Estimates for ideal, clean interfaces

Pbca PdSe$_{2}$(001)/I-4 ZnGa$_{2}$Te$_{4}$(100) was studied in estimated r²SCAN+rVV10, where its ideal work of separation equals 0.3 J/m^2. Within estimated r²SCAN+rVV10, Pm-3m Ba$_{3}$SnO(100)/P6$_{3}$/mcm Ti$_{5}$Si$_{3}$(10-10) is found to have an ideal work of separation of 1.9 J/m^2. Within estimated r²SCAN+rVV10, I4/mcm V5Si3(101) on I-42m V3S(101) is found to have an ideal work of separation of 4.7 J/m^2. Within estimated r²SCAN+rVV10, Pm-3m BaNbO$_{3}$(100)/P-3m1 Co$_{2}$AlSi$_{2}$(01-11) is found to have an ideal work of separation of 1.7 J/m^2.